Neural-network predictions for possibly hypothetical materials.

Calculations on Si–P–Ba–O glass (26.19 at.% Si, 5.56 at.% P, 0.98 at.% Ba and 67.27 at.% O) with ML-r²SCAN (remark: a learned potential made the glass) yield a total dielectric constant (electronic + ionic) of 4.28. Calculations on GeTeSeS glass (atomic ratio Ge:Te:Se:S = 30:18:27:25) with ML-r²SCAN (remark: a learned potential made the glass) yield a total dielectric constant (electronic + ionic) of 9.8. Calculations on Sn–W–Ti–O glass (22.1 at.% Sn, 5.4 at.% W, 4.1 at.% Ti and 68.5 at.% O) with ML-r²SCAN (remark: a learned potential made the glass) yield a total dielectric constant (electronic + ionic) of 15.3. Calculations on amorphous Si66Al19B8Ta7 oxide with ML-r²SCAN (remark: a learned potential made the glass) yield a total dielectric constant (electronic + ionic) of 4.66.